Machine-learning estimates, not calculations

Task: estimate the estimated HSE06 result for a substitutional Li impurity at the Ga site neighboring a substitutional P impurity at the Ga site (Li_Ga–P_Ga) in wurtzite gallium nitride in P63mc, no. 186 (remark: shallow levels aren't counted).
Answer: (+1/0) level's depth below the conduction band minimum 2.68 eV

Q: What does surrogate HSE06 give for a substitutional Nb impurity at the Zr site neighboring a substitutional P impurity at the Si site (Nb_Zr–P_Si) in zircon (ZrSiO4) (remark: shallow levels aren't counted)?
A: The (0/-1) level's depth below the conduction band minimum is 0.89 eV.